Machine-learning estimates, not calculations

| Formula | System | Functional | Migration energy [eV] |
|---|---|---|---|
| SiC | Mn(Si) diffusing via V(Si) with charge +3, 3C | ML-r2SCAN | 5.66 |